Cs2Rb2BrCl3 (space group P4mm) by ML-r2SCAN+rVV10 → predicted band gap 5.1 eV
Cs3NF8 (space group P63mc) by ML-r2SCAN+U → static dielectric constant 6.2
cubic CoSi (100)/cubic PbS (100) Schottky contact by ML-r2SCAN+rVV10 with HSE06 band edges (remark: this method failed a lab check) → electron barrier -0.2 eV
K$_{2}$S$_{7}$Sb$_{4}$ (space group C2/c) by ML-r2SCAN meta-GGA → shear modulus 9 GPa
AlC$_{2}$ (space group P6/mmm), vacancy-mediated C self-diffusion, path: the easiest by ML-r2SCAN on a learned potential's paths → migration barrier 1.6 eV
O$_{8}$TiZr$_{3}$ (space group I$\bar{4}$2m), interstitial H by an ML model of the study of a defect (r2SCAN, against HSE06's band edges) (remark: further charges may be stable) → defect's formation energy in mid-gap, under the growth that favours it 0.7 eV
HfGa$_{3}$/BeTe (001) interface by ML-r2SCAN meta-GGA → interface energy 0.8 J/m²
Fm-3m TaN(100) on C2/c BiVO4(010) by ML-r2SCAN+rVV10 (remark: this method failed a lab check) → work of separation 2.1 J/m²